Surrogate-model predictions for possibly hypothetical materials (not first-principles results):

[ML-r²SCAN+rVV10 with HSE06 band edges] Rh(001) on YAlO3(001) (orthorhombic perovskite structure): n-SBH = 3.89 eV